Values estimated by a neural network for possibly hypothetical materials

ML-r2SCAN run on amorphous C95Ba5 oxynitride with 37% N (remark: a learned potential made the glass) finished: static dielectric constant = 7.33
ML-DD-RSH-CAM with spin-orbit coupling run on K3GeBS5 (P-1) finished: estimated band gap = 4.98 eV
ML-r2SCAN+rVV10 run on WMn2(001) surface (I4/mmm) finished: work function = 3.81 eV
ML-HSE06 + spin-orbit coupling run on In0.1875Ga0.8125As0.5625P0.4375/Ge0.09375Si0.90625 heterostructure on Ge(110) (remark: this method failed a lab check) finished: hole barrier from the first layer into the second = -0.14 eV
ML-r2SCAN with hybrid band edges run on GaN with an amorphous Al0.6Sr0.4O0.79N0.34 overlayer (remark: a learned potential made the glass; this method failed a lab check) finished: electron barrier = 1.46 eV
ML-HSE06 run on V8Al3 (Immm) finished: estimated band gap = 0.00 eV
ML-r2SCAN run on Mn3Al5Co2Ni3 (R-3c) finished: shear modulus = 85 GPa
ML-r2SCAN run on Al10Sn3Ge2Se5(110) surface (I-42d) finished: ionization potential = 5.01 eV
ML-r2SCAN run on Bi8Cu7O19 (C2/c) finished: hole mass = 8.4 m_e
ML-HSE06 + spin-orbit coupling run on AlSb0.9375P0.0625/In0.6875Ga0.3125As0.5P0.5 heterostructure on InP(110) (remark: this method failed a lab check) finished: electron barrier from the first layer into the second = -0.61 eV
ML-r2SCAN run on Zr3MoN4(11-20) surface (P-6m2) finished: work function = 3.56 eV
an ML model of a learned potential run on a-Ga0.68Sr0.32OxNy (N/(N+O) = 0.37) finished: density = 4.38 g/cm³
ML-r2SCAN+rVV10 run on amorphous Zn83Zr17 oxide (remark: a learned potential made the glass) finished: density = 5.53 g/cm³
ML-r2SCAN+rVV10 with HSE06 band edges run on hexagonal YB2(11-20)/rutile-type CoF2(110) stack (remark: this method failed a lab check) finished: electron barrier = 2.12 eV
ML-r2SCAN run on Ti4CoSiB12 (Amm2) finished: bulk modulus = 249 GPa
ML-r2SCAN+rVV10 run on amorphous Ti60In25La15 oxide (remark: a learned potential made the glass) finished: Young's modulus = 111 GPa